ML estimates:

an ML model of a dielectric-dependent hybrid with spin–orbit coupling gives the LaScO₃/LaAl₀.₇₅In₀.₂₅O₃ heterojunction grown on LaScO₃(001) (remark: this method failed a lab check) a VBO (first layer relative to the second layer) of -0.04 eV.